Estimates, from a fitted model

ML-estimated phonon thermal conductivity [W/(m K)]:
SiAg3P7: 1.71
Ba3InP3: 1.26
CoSi0.95Ge0.05: 7.8
SrBi2Cu3: 1.42
MgAgP: 1.78
ZnAg2GeTe4 (I-42m, no. 121): 0.87
Ge2Sb2Se5 (P-3m1, no. 164): 0.62
Co3As2: 4.24
FeBi2Te: 1.33
ErCdSnP3: 4.02
Ce2AgGe3: 2.64
CeEuAgTe3: 0.88
TiTeS: 3.72
NiK2Se2 (Pnma, no. 62): 1.78
Mg2PrP2: 6.0
GeP7Au3: 4.87
ErSnRu2: 7.1
Mn2Sb0.7Rh0.3: 3.33
SmAgPd: 2.03
TaCuSO: 4.00
TeGeS: 2.15
OsNiSb6: 2.62
LiCrSe2: 2.03
CdNi2GeTe4: 1.77
Mg5(GaSe4)2: 3.76
AuGa3: 1.61
Eu0.96Fe4Sb7.164Zn4.776: 1.69
RuGe0.13Sb2Te0.87 (Im-3, no. 204): 1.33
Cu0.01Bi2Te1.5S1.5 (R-3m, no. 166): 0.72
TbPrSb2: 4.61
HfNaAs: 4.58
O0.7Ge0.3Se: 2.84